At the ML-r²SCAN level, I1 Nd3 Ru2 S8 (space group C2/c) shows a Poisson's ratio ν of 0.301.